Estimates, from a fitted model

ML-estimated volume resistivity [μΩ cm]:
Mn0.93W0.07 | 160
FeSb (P6/mmm) | 270
BaCr2Sb2 | 110
BCMo1.92W0.08 | 39
NdAu2Zn3 | 38
Lu7Ni2O2 | 100
Ir2Ga8Se | 230
HoAlGe | 40